# ML estimates for known or invented materials

When tetragonal OTa2Ga4 [I4/mmm] is calculated with ML-r2SCAN, the modulus of rigidity (G) is 87 GPa.